crystal; space group; functional; remark; result
(1 0 0)-oriented ordered Si8.5Ge18.5C4 surface; I-43m; ML-r²SCAN; -; surface energy γ 1.36 J/m²
CdSe/In0.125Al0.75Ga0.125As0.0625P0.0625Sb0.875 interface, (001) orientation, at the in-plane lattice constant of InAs; -; ML-HSE06+SOC; this method failed a lab check; hole barrier from the first layer into the second layer -1.18 eV